Mg₄Sm₃Sn₄ [No. 107] by ML-r2SCAN -> formation enthalpy -0.59 eV per atom
Mo₂N/GaN (000-1) interface by ML-r2SCAN -> specific interfacial energy 1.16 J/m^2
Al2Ga4O9 [Cm], (20-1) surface by ML-RPBE -> O adsorption energy (RPBE) 2.95 eV
F in Al at 700 K by ML-r2SCAN -> Gibbs free energy of grain boundary segregation -0.74 eV
Ag₃₆Ge₂₇Se₁₄S₂₃ glass (at.%) by ML-r2SCAN with HSE06's shift (remark: a learned potential made the glass; this method failed a lab check) -> estimated optical band gap (Tauc) 0.88 eV
Na₃SbO₄ (sodium orthoantimonate) [No. 121] by ML-r2SCAN+rVV10 -> hole effective mass m_h* 7.9 m_e
glassy Al₄₃Co₄₂Hf₁₅ (at.%) by ML-r2SCAN (remark: a learned potential made the glass) -> ΔE_form -0.25 eV per atom
MnNi₂Al₃(103) surface [No. 123] by ML-r2SCAN -> surface energy σ 1.72 J/m^2
Sr₂GaO₃Cl [No. 129], at 300 K by ML-r2SCAN -> lattice thermal conductivity κ_pure of isotopically pure material 3.9 W m-1 K-1
Sb₂TeSe₂(0001) surface [No. 166] by ML-r2SCAN -> surface energy σ 0.07 J/m^2
Na₄Ag₂P₃N₃O₆ [No. 164] by ML-r2SCAN -> isotope-pure κ_ph at room temperature, averaged over directions (BTE, r2SCAN) 1.58 W m-1 K-1
AgAuS₃ [No. 14] by ML-r2SCAN -> compression modulus 25.2 GPa
Cs₅CaNbP₄ [No. 2] by ML-HSE06 -> estimated energy gap 1.77 eV
InGeSiP(110) surface [No. 26], from the bulk band edges by ML-HSE06 -> ionization potential 4.91 eV
GaCu16Sn7Pd8 [R-3m] by ML-r2SCAN -> estimated energy gap 0.00 eV
CdPb₂O₂I₂ bilayer by ML-r2SCAN+rVV10 (remark: this method failed a lab check) -> interfacial work of separation 0.265 J/m^2